Surrogate-model predictions:

According to ML-r2SCAN with HSE06 band edges, the O self-interstitial (O_i) in columbite cadmium metatantalate (under the most favorable growth conditions for the defect) (remark: further charges may be stable) has a defect formation energy E^f for a mid-gap Fermi level of 2.75 eV.

At the ML-r2SCAN with HSE06 band edges level, an In-on-Sn substitution (In_Sn) in Ba2Sn in Pnma (under the most favorable growth conditions for the defect) (remark: further charges may be stable) shows a defect formation energy E^f for a mid-gap Fermi level of 0.22 eV.

According to an ML model of the study of a defect (r2SCAN, against HSE06's band edges), a N-on-P substitution (N_P) in CdZnGe2P4 in I-4 (remark: further charges may be stable) has an energy of formation of the defect with the Fermi energy at the gap centre, in the growth limit that favours it of 1.71 eV.

According to ML-r2SCAN with HSE06 band edges, antisite Ca on the Mg sublattice (Ca_Mg) in CaMg(CO3)2 (calcium magnesium dicarbonate) in R-3 (under the most favorable growth conditions for the defect) (remark: further charges may be stable) has a defect formation energy E^f for a mid-gap Fermi level of 0.62 eV.

At the ML-r2SCAN+rVV10 with HSE06 band edges level, antisite Al on the B sublattice (Al_B) in BAlAs2 in P-4m2 (under the most favorable growth conditions for the defect) (remark: further charges may be stable) shows a defect formation energy E^f for a mid-gap Fermi level of 0.34 eV.

At the ML-r2SCAN with HSE06 band edges level, H in an interstitial position (H_i) in Ca5Al2P6 in Pbam (under the most favorable growth conditions for the defect) (remark: further charges may be stable) shows a defect formation energy E^f for a mid-gap Fermi level of 1.11 eV.

According to ML-r2SCAN with HSE06 band edges, F on Se's site in Cu2Al2TeSe3 in C2 (in the growth that favours it most) (remark: further charges may be stable) has a defect formation energy E^f for a mid-gap Fermi level of 2.24 eV.

According to ML-r2SCAN with HSE06 band edges, a Nb-on-Sn substitution (Nb_Sn) in Li2Sn2Te3 in P-3m1 (under the most favorable growth conditions for the defect) (remark: further charges may be stable) has a defect formation energy E^f for a mid-gap Fermi level of 1.21 eV.

At the ML-r2SCAN with HSE06 band edges level, a Sb-on-Pt substitution (Sb_Pt) in Ta2Pt3Se8 in Pbam (under the most favorable growth conditions for the defect) (remark: further charges may be stable) shows a defect formation energy E^f for a mid-gap Fermi level of 0.79 eV.

According to ML-r2SCAN+rVV10 with HSE06 band edges, Sc vacancy in CdSc2S4 in Fd-3m (in the growth that favours it most) (remark: further charges may be stable) has a defect formation energy E^f for a mid-gap Fermi level of 2.93 eV.

According to ML-r2SCAN+rVV10 with HSE06 band edges, a F-on-O substitution (F_O) in Pb2Ti3O8 in C2/m (under the most favorable growth conditions for the defect) (remark: further charges may be stable) has a defect formation energy E^f for a mid-gap Fermi level of -0.24 eV.

According to ML-r2SCAN with HSE06 band edges, a F-on-O substitution (F_O) in Li5TaO5 in C2/m (under the most favorable growth conditions for the defect) (remark: further charges may be stable) has a defect formation energy E^f for a mid-gap Fermi level of -0.78 eV.

According to ML-r2SCAN with HSE06 band edges, a Co-on-Cu substitution (Co_Cu) in AgCuS (copper silver sulfide) in Pnma (under the most favorable growth conditions for the defect) (remark: further charges may be stable) has a defect formation energy E^f for a mid-gap Fermi level of 1.12 eV.

According to ML-r2SCAN+rVV10 with HSE06 band edges, a Ge-site vacancy (V_Ge) in OsGeSe3 in R-3 (under the most favorable growth conditions for the defect) (remark: further charges may be stable) has a defect formation energy E^f for a mid-gap Fermi level of 1.66 eV.

At the ML-r2SCAN with HSE06 band edges level, an Al-on-Zn substitution (Al_Zn) in Ag2ZnIn2S5 in Cm (under the most favorable growth conditions for the defect) (remark: further charges may be stable) shows a defect formation energy E^f for a mid-gap Fermi level of 0.13 eV.

At the ML model of the study of a defect (r2SCAN, against HSE06's band edges, with one trapped carrier's self-interaction removed) level, Al in an interstitial position (Al_i) in BaSn3O4 in P-62c (remark: further charges may be stable) shows an energy of formation of the defect with the Fermi energy at the gap centre, in the growth limit that favours it of 4.19 eV.

According to ML-r2SCAN with HSE06 band edges, an O-site vacancy (V_O) in C20H26N4O6 in P-1 (under the most favorable growth conditions for the defect) (remark: further charges may be stable) has a defect formation energy E^f for a mid-gap Fermi level of 0.61 eV.

At the ML-r2SCAN+rVV10 with HSE06 band edges level, an Al-on-S substitution (Al_S) in MgHgZn2S4 in I-42m (under the most favorable growth conditions for the defect) (remark: further charges may be stable) shows a defect formation energy E^f for a mid-gap Fermi level of 4.43 eV.

At the ML model of the study of a defect (r2SCAN+rVV10, against HSE06's band edges) level, F on S's site in ThS3 in P21/m (remark: further charges may be stable) shows an energy of formation of the defect with the Fermi energy at the gap centre, in the growth limit that favours it of 1.19 eV.

At the ML model of the study of a defect (r2SCAN, against HSE06's band edges, with one trapped carrier's self-interaction removed) level, a Ca-on-Y substitution (Ca_Y) in YRhO3 in Pnma (remark: further charges may be stable) shows an energy of formation of the defect with the Fermi energy at the gap centre, in the growth limit that favours it of -0.03 eV.

At the ML-r2SCAN with HSE06 band edges level, a Nd-on-Na substitution (Nd_Na) in K5Na3Mo4O16 in P1 (under the most favorable growth conditions for the defect) (remark: further charges may be stable) shows a defect formation energy E^f for a mid-gap Fermi level of -1.13 eV.

According to ML-r2SCAN with HSE06 band edges, a Pd-site vacancy (V_Pd) in Rb2PdTeS in P1 (under the most favorable growth conditions for the defect) (remark: further charges may be stable) has a defect formation energy E^f for a mid-gap Fermi level of 1.17 eV.

At the ML-r2SCAN with HSE06 band edges level, a Sn-on-Zr substitution (Sn_Zr) in BaZrN2 in P4/nmm (under the most favorable growth conditions for the defect) (remark: further charges may be stable) shows a defect formation energy E^f for a mid-gap Fermi level of 1.58 eV.

At the ML-r2SCAN with HSE06 band edges level, antisite Mg on the Hg sublattice (Mg_Hg) in MgHg3S4 in P-43m (under the most favorable growth conditions for the defect) (remark: further charges may be stable) shows a defect formation energy E^f for a mid-gap Fermi level of -0.07 eV.

According to ML-r2SCAN with HSE06 band edges, Ge vacancy in GePd3O8 in P1 (in the growth that favours it most) (remark: further charges may be stable) has a defect formation energy E^f for a mid-gap Fermi level of 4.74 eV.

According to an ML model of the study of a defect (r2SCAN, against HSE06's band edges, with one trapped carrier's self-interaction removed), a Mg-on-In substitution (Mg_In) in CuZn2InS4 in I-42m (remark: further charges may be stable) has an energy of formation of the defect with the Fermi energy at the gap centre, in the growth limit that favours it of 0.21 eV.

At the ML-r2SCAN with HSE06 band edges level, the Y self-interstitial (Y_i) in Y2InO4Br in I-43m (under the most favorable growth conditions for the defect) (remark: further charges may be stable) shows a defect formation energy E^f for a mid-gap Fermi level of 3.29 eV.

According to ML-r2SCAN+rVV10 with HSE06 band edges, antisite S on the Hg sublattice (S_Hg) in HgZn3S4 in Pmn2_1 (under the most favorable growth conditions for the defect) (remark: further charges may be stable) has a defect formation energy E^f for a mid-gap Fermi level of 1.97 eV.

According to an ML model of the study of a defect (r2SCAN, against HSE06's band edges), interstitial H in Ba3Ge2Te6 in R-3c (remark: further charges may be stable) has an energy of formation of the defect with the Fermi energy at the gap centre, in the growth limit that favours it of 1.52 eV.

According to an ML model of the study of a defect (r2SCAN, against HSE06's band edges, with one trapped carrier's self-interaction removed), N on Se's site in Cu2MgSiSe3S in Cm (remark: further charges may be stable) has an energy of formation of the defect with the Fermi energy at the gap centre, in the growth limit that favours it of 2.09 eV.

According to ML-r2SCAN with HSE06 band edges, the Ga self-interstitial (Ga_i) in alpha-gallium(III) fluoride (under the most favorable growth conditions for the defect) (remark: further charges may be stable) has a defect formation energy E^f for a mid-gap Fermi level of -0.64 eV.

At the ML-r2SCAN with HSE06 band edges level, a Zn-site vacancy (V_Zn) in Zn2GeTe4 in I-42m (under the most favorable growth conditions for the defect) (remark: further charges may be stable) shows a defect formation energy E^f for a mid-gap Fermi level of 0.70 eV.